Formula; Space group; Theory; Static ε_r
monoclinic Ba4Sm2Ti6CoO17; C2, no. 5; ML-r2SCAN+U, with HSE06's ε∞; 29.7
monoclinic Bi2Ti5Sn17O48; C2, no. 5; ML-r2SCAN; 22.0
monoclinic K3AlZn5Te8; Cm, no. 8; ML-r2SCAN+rVV10; 10.9
orthorhombic NdP2; Pna2_1, no. 33; ML-HSEsol; 18.1
rhombohedral MgRhF6; R-3, no. 148; ML-r2SCAN+U and HSE06; 5.08
Ca4(BH4)(BO3)2F; P1; ML-r2SCAN+rVV10; 8.4
monoclinic Sr2ZnGe2Bi2O10; P2, no. 3; ML-r2SCAN; 15.5
tetragonal Ag5AlS4; P-42_1m, no. 113; ML-r2SCAN and r2SCAN+rVV10; 12.6
protoenstatite (magnesium metasilicate); -; ML-r2SCAN0; 6.7
orthorhombic C6H4Cl2O2NiS; Pmma, no. 51; ML-r2SCAN+rVV10 and HSE06; 3.94
tetragonal K2BaOsO4; I-4m2, no. 119; ML-r2SCAN; 12.8
rhombohedral CaMn3O7; R-3, no. 148; ML-r2SCAN+U and HSE06; 12.4